Values estimated by a neural network for materials that may not exist

With ML-r2SCAN+rVV10, we obtain for cubic CaO(100) deposited on antifluorite Mg<sub>2</sub>Si(111) (remark: this method failed a lab check) a work of separation of 0.8 J m⁻². Calculations on WFeCa<sub>2</sub>O<sub>6</sub> (01-1) [P-1] with ML-r2SCAN+U yield a VBM depth below vacuum of 4.3 eV. Calculations on the (010) surface of SmZrF7 [P21/c] with ML-r2SCAN+rVV10 yield a surface energy γ of 0.6 J m⁻². With ML-DFT-r2SCAN, we obtain for K<sub>4</sub>B<sub>6</sub>SBr<sub>2</sub>O<sub>12</sub> [P1] (temperature: 300) a κ<sub>L</sub> (avg., isotopically pure, 300 K, r2SCAN-BTE) of 0.8 W m-1 K-1. With ML-r2SCAN+rVV10, we obtain for Zn<sub>0.44</sub>Hf<sub>0.42</sub>In<sub>0.14</sub>O<sub>1.49</sub> glass (remark: a learned potential made the glass) a per-atom formation energy of -2.7 eV/atom. With ML-RPBE, we obtain for the (010) surface of Ba3V3Co6B4C3 [Cm] a RPBE-calculated hydrogen adsorption energy ΔE_H* of -0.7 eV. Calculations on Au<sub>4</sub>Ga<sub>2</sub>In<sub>3</sub>ZnSr<sub>4</sub> [I4/mmm] with ML-DFT-PBEsol yield a bulk resistivity at room temperature of 34 μΩ cm. With ML-r2SCAN+rVV10, we obtain for bilayer PtSe (remark: this method failed a lab check) a work of separation of 0.58 J m⁻². Calculations on monolayer antimonene on Pd(110) with ML-r2SCAN+rVV10 with HSE06 band edges (remark: this method failed a lab check) yield a Schottky barrier Φ<sub>n</sub> of 1.0 eV. With an ML model of a learned potential, we obtain for SiTiO<sub>x</sub>N<sub>y</sub> glass (Si:Ti = 75:25, O:N = 65:35) a ρ<sub>mass</sub> of 2.9 g/cm3. With ML-DFT-HSE06, we obtain for Ba<sub>3</sub>P<sub>4</sub> [Fdd2] a predicted bandgap of 1.2 eV. With ML-HSE06 with spin–orbit coupling, we obtain for CdSe/Al0.125Ga0.875As0.1875Sb0.8125 on MgSe(001) (remark: this method failed a lab check) a conduction-band offset (Al<sub>0.125</sub>Ga<sub>0.875</sub>As<sub>0.1875</sub>Sb<sub>0.8125</sub> minus CdSe) of 0.8 eV.